These calculated values have been blurred a little, so none is exact.

For monolayer MoSSe stacked on monolayer GaGeTe (remark: this method failed a lab check: barrier for holes), approximate r2SCAN+rVV10 with HSE06 band edges gives the valence band discontinuity ΔEv (positive if higher in GaGeTe) as 0.83 eV.
In the approximate r2SCAN+rVV10 with HSE06 band edges description of monolayer SnSb2Te4 stacked on monolayer PtTe2 (remark: this method failed a lab check: barrier for holes), the valence band discontinuity ΔEv (positive if higher in PtTe2) is about 0.35 eV.
Modelling monolayer MoSeTe stacked on monolayer BiI3 (remark: this method failed a lab check: barrier for holes) with approximate r2SCAN+rVV10 with HSE06 band edges, one finds that the valence band discontinuity ΔEv (positive if higher in BiI3) is -1.77 eV.
For monolayer WTeSe stacked on monolayer PtSTe (remark: this method failed a lab check: barrier for holes), the approximate r2SCAN+rVV10 with HSE06 band edges valence band discontinuity ΔEv (positive if higher in PtSTe) is 0.2 eV.
Next is monolayer ScOBr stacked on monolayer WS2 (remark: this method failed a lab check: barrier for holes), where approximate r2SCAN+rVV10 with HSE06 band edges puts the valence band discontinuity ΔEv (positive if higher in WS2) at 2.31 eV.
Q: What is the approximate r2SCAN+rVV10 with HSE06 band edges valence band discontinuity ΔEv (positive if higher in MoSeTe) for monolayer WTeS stacked on monolayer MoSeTe (remark: this method failed a lab check: barrier for holes)? A: about 0.70 eV.
For ZrNBr on BiI3 (remark: this method failed a lab check: barrier for holes), the valence band discontinuity ΔEv (positive if higher in BiI3) at the approximate r2SCAN+rVV10 with HSE06 band edges level of theory is about 0.20 eV.
Entry for monolayer phosphorene stacked on monolayer W0.25Mo0.75S2 (remark: this method failed a lab check: barrier for holes): approximate r2SCAN+rVV10 with HSE06 band edges valence band discontinuity ΔEv (positive if higher in Mo0.75W0.25S2) = -0.62 eV.
Q: What is the approximate r2SCAN+rVV10 with HSE06 band edges valence band discontinuity ΔEv (positive if higher in PtSe2) for monolayer GeBi2Te4 stacked on monolayer PtSe2 (remark: this method failed a lab check: barrier for holes)? A: -0.21 eV.
Approximate r2SCAN+rVV10 with HSE06 band edges | monolayer PtSTe stacked on monolayer PtS2 (remark: this method failed a lab check: barrier for holes) | valence band discontinuity ΔEv (positive if higher in PtS2) | -2.14 eV
Checked the approximate r2SCAN+rVV10 with HSE06 band edges valence band discontinuity ΔEv (positive if higher in ZrS2) for monolayer MoS2 stacked on monolayer ZrS2 (remark: this method failed a lab check: barrier for holes) and got about -0.34 eV.
What does approximate r2SCAN+rVV10 with HSE06 band edges give for the valence band discontinuity ΔEv (positive if higher in PtS2) of MoTe2 on PtS2 (remark: this method failed a lab check: barrier for holes)? about -1.54 eV.
At the approximate r2SCAN+rVV10 with HSE06 band edges level, the valence band discontinuity ΔEv (positive if higher in ZnPS3) for monolayer MoTe2 stacked on monolayer ZnPS3 (remark: this method failed a lab check: barrier for holes) is -2.12 eV.
In this work, the valence band discontinuity ΔEv (positive if higher in WSi2N4) for monolayer MgI2 stacked on monolayer WSi2N4 (remark: this method failed a lab check: barrier for holes) at the approximate r2SCAN+rVV10 with HSE06 band edges level is about 1.22 eV.
For monolayer MgCl2 stacked on monolayer MoSi2N4 (remark: this method failed a lab check: barrier for holes), we find the approximate r2SCAN+rVV10 with HSE06 band edges valence band discontinuity ΔEv (positive if higher in MoSi2N4) to be 3.47 eV.
For monolayer ZrSe2 stacked on monolayer PtTeS (remark: this method failed a lab check: barrier for holes), the approximate r2SCAN+rVV10 with HSE06 band edges valence band discontinuity ΔEv (positive if higher in PtTeS) is about -0.68 eV.
Note that the approximate r2SCAN+rVV10 with HSE06 band edges valence band discontinuity ΔEv (positive if higher in ZrSe3) for monolayer PtSe2 stacked on monolayer ZrSe3 (remark: this method failed a lab check: barrier for holes) is -0.29 eV.
